Surrogate-model predictions

orthorhombic PdSi(101) grown on cubic AuZn(110) / ML-r²SCAN+rVV10 / work of separation: 2.27 J/m2
orthorhombic Pb$_{2}$OClF(010) grown on cubic CsF(100) / ML-r²SCAN+rVV10 / work of separation: 0.17 J/m2
Pm-3m TiTc(110) on Fm-3m PbS(100) / ML-r²SCAN+rVV10 (remark: this method failed a lab check: work of separation) / work of separation: 2.85 J/m2
orthorhombic MoO$_{3}$(100) grown on trigonal CaZn$_{2}$P$_{2}$(10$\bar{1}$1) / ML-r²SCAN+rVV10 / work of separation: 0.79 J/m2
P63/mmc Tc(10-11) on Pm-3m RuAl(111) / ML-r²SCAN+rVV10 / work of separation: 5.24 J/m2
tetragonal NbGa$_{3}$(101) grown on orthorhombic Zn$_{2}$PN$_{3}$(100) / ML-r²SCAN+rVV10 (remark: this method failed a lab check: work of separation) / work of separation: 1.42 J/m2
orthorhombic Cr$_{3}$C(001) grown on orthorhombic Ru$_{4}$Si$_{3}$(001) / ML-r²SCAN+rVV10 / work of separation: 5.05 J/m2
orthorhombic ScGe$_{2}$(010) grown on hexagonal Mo$_{2}$GaC(0001) / ML-r²SCAN+rVV10 / work of separation: 4.52 J/m2
Pm-3m CoAl(100) on P42/mnm Ti2N(111) / ML-r²SCAN+rVV10 / work of separation: 5.91 J/m2
tetragonal MoSi$_{2}$(001) grown on tetragonal Bi$_{2}$O$_{2}$Te(101) / ML-r²SCAN+rVV10 (remark: this method failed a lab check: work of separation) / work of separation: 1.11 J/m2
IrO$_{2}$(100)–Fe(110) interface / ML-r²SCAN+rVV10 (remark: this method has passed no lab check, and failed one on pairs that react) / work of separation: 3.92 J/m2
P-3m1 SrMg2As2(0001) on Fm-3m Na2S(111) / ML-r²SCAN+rVV10 / work of separation: 0.98 J/m2
rhombohedral PdCoO$_{2}$(0001) grown on SiO$_{2}$(101) [P4$_{1}$2$_{1}$2] / ML-r²SCAN+rVV10 (remark: this method failed a lab check: work of separation) / work of separation: 2.77 J/m2
tetragonal TaRu(111) grown on cubic PrPt$_{2}$(100) / ML-r²SCAN+rVV10 / work of separation: 4.18 J/m2
orthorhombic PdSe$_{2}$(001) grown on orthorhombic CdP$_{2}$(100) / ML-r²SCAN+rVV10 / work of separation: 0.47 J/m2
cubic ScRh$_{3}$(111) grown on trigonal MgO$_{2}$H$_{2}$(0001) / ML-r²SCAN+rVV10 (remark: this method failed a lab check: work of separation) / work of separation: 0.87 J/m2
orthorhombic LaRh(010) grown on cubic SrTiO$_{3}$(110) / ML-r²SCAN+rVV10 (remark: this method failed a lab check: work of separation) / work of separation: 1.25 J/m2
P63/mmc AuSn(10-10) on Fd-3m LiZn(100) / ML-r²SCAN+rVV10 / work of separation: 1.67 J/m2
cubic Al(100) grown on tetragonal AgAlS$_{2}$(101) / ML-r²SCAN+rVV10 (remark: this method failed a lab check: work of separation) / work of separation: 1.33 J/m2
cubic Mo$_{3}$Ge(111) grown on rhombohedral Bi(0001) / ML-r²SCAN+rVV10 / work of separation: 2.23 J/m2
B-terminated Ta$_{2}$B(001)–V(110) interface / ML-r²SCAN+rVV10 (remark: this method has passed no lab check, and failed one on pairs that react) / work of separation: 5.55 J/m2
orthorhombic V$_{3}$B$_{4}$(001) grown on hexagonal PtSn(10$\bar{1}$0) / ML-r²SCAN+rVV10 / work of separation: 2.94 J/m2
P63/mmc Mg(10-11) on Fm-3m Li2S(110) / ML-r²SCAN+rVV10 (remark: this method failed a lab check: work of separation) / work of separation: 0.6 J/m2
orthorhombic FeAl$_{6}$(001) grown on cubic Pd(111) / ML-r²SCAN+rVV10 / work of separation: 4.59 J/m2
cubic SrMg(100) grown on cubic ScN(100) / ML-r²SCAN+rVV10 (remark: this method failed a lab check: work of separation) / work of separation: 1.04 J/m2
cubic Li(100) grown on cubic HfC(100) / ML-r²SCAN+rVV10 / work of separation: 1.53 J/m2
Fd-3m ZrW2(110) on Fm-3m GeTe(100) / ML-r²SCAN+rVV10 (remark: this method failed a lab check: work of separation) / work of separation: 3.38 J/m2
monoclinic Pd$_{7}$Se$_{2}$(10$\bar{1}$) grown on cubic Cr(100) / ML-r²SCAN+rVV10 / work of separation: 3.4 J/m2
C2/m Hf2Te(001) on Pnma TiSi(110) / ML-r²SCAN+rVV10 / work of separation: 1.47 J/m2
P63/mmc Sr(10-11) on Pm-3n Mo3Ga(110) / ML-r²SCAN+rVV10 / work of separation: 2.43 J/m2
cubic HgPo(100) grown on orthorhombic IrGe(011) / ML-r²SCAN+rVV10 / work of separation: 1.37 J/m2
Pmmn Cu3Ge(001) on P6/mmm LaCu2(10-11) / ML-r²SCAN+rVV10 / work of separation: 2.4 J/m2